Estimated by a model fitted to DFT

ML-predicted HSE06 gives the first-neighbour pair formed by N occupying one O site and In occupying one Al site in alpha-Al2O3 (remark: shallow levels aren't counted) a ε(+4/+3) measured down from the conduction band edge of 7.82 eV.
surrogate HSE06 predicts that a complex of Zn in place of one Sn atom and a F interstitial in litharge-type SnO (remark: shallow levels aren't counted) has a 0/-1 level below the conduction band minimum of 0.45 eV.
ML-HSE06 predicts that La substituting for Ga as a nearest neighbour of an interstitial H atom in zinc-blende GaAs (remark: shallow levels aren't counted) has a +1/-1 transition level relative to the CBM (downward) of 0.41 eV.
ML-estimated HSE06 predicts that substitutional In on the Ga site as a nearest neighbour of an extra Cl atom between lattice sites in beta-Ga2O3 (remark: shallow levels aren't counted) has an energy of the 0/-1 transition below the conduction band bottom of 0.68 eV.
surrogate HSE06 predicts that a complex of Si replacing a Te atom and Ti in place of one Zn atom in zinc-blende ZnTe (remark: shallow levels aren't counted) has a transition level below conduction band (+2/0) of 2.13 eV.
surrogate HSE06 gives the F_i defect adjacent to the Al_Si substitutional defect in 3C-SiC (remark: shallow levels aren't counted) a 0/-2 level below the conduction band minimum of 0.75 eV.
ML-HSE06 gives F occupying one S site directly beside a single O interstitial in 2H-MoS2 (remark: shallow levels aren't counted) a 0/-1 thermodynamic level below the CBM of 0.21 eV.
ML-predicted HSE06 predicts that substitutional Bi on the Si site and Mg at a site normally held by Si on neighbouring sites in c-Si (remark: shallow levels aren't counted) has a transition level below conduction band (+1/0) of 0.92 eV.